{"formula": "glassy Si₀.₆₄B₀.₂₁Zr₀.₁₅O₁.₉", "xc": "ML-r2SCAN+rVV10", "remark": "a learned potential made the glass", "density [g/cm³]": 2.56}
{"formula": "tetragonal ordered Hf₀.₅Ti₀.₅Pt", "sg": "No. 139", "case": "(103) face", "xc": "ML-DFT-r2SCAN", "work function [eV]": 3.95}
{"formula": "C26H14Cl2N2O4", "sg": "P-1", "xc": "ML-DFT-r2SCAN", "remark": "without LO-TO splitting", "highest zone-center phonon [cm⁻¹]": 3107}
{"formula": "Ti₃Pt/ZnO(000-1) contact", "xc": "ML-DFT-r2SCAN", "interface energy [J/m²]": -4.19}